Output of a DFT surrogate:

Calculations on the GaSb0.25P0.75/In0.8125Ga0.1875As0.6875P0.3125 heterojunction, (001) orientation, at the in-plane lattice constant of In0.9375Al0.0625P with ML-HSE06 with spin–orbit coupling (remark: this method failed a lab check) yield a ΔE_v (GaP0.75Sb0.25 relative to In0.8125Ga0.1875As0.6875P0.3125) of 0.2 eV.
With ML-HSE06 with spin–orbit coupling, we obtain for InAs/InAs0.4375P0.5625 on In0.625Al0.375As(001) (remark: this method failed a lab check) a ΔE_v (InAs relative to InAs0.4375P0.5625) of 0.3 eV.
With ML-HSE06 with spin–orbit coupling, we obtain for the In0.3125Ga0.6875As0.25P0.75/In0.1875Al0.0625Ga0.75P heterojunction, (001) orientation, at the in-plane lattice constant of GaAs (remark: this method failed a lab check) a ΔE_v (In0.3125Ga0.6875As0.25P0.75 relative to In0.1875Al0.0625Ga0.75P) of 0.1 eV.
With ML-HSE06 with spin–orbit coupling, we obtain for the Zn0.5Cd0.5S0.8125Te0.1875/Ge0.6875Si0.3125 heterojunction, (110) orientation, at the in-plane lattice constant of Ge (remark: this method failed a lab check) a ΔE_v (Zn0.5Cd0.5S0.8125Te0.1875 relative to Si0.3125Ge0.6875) of -1.2 eV.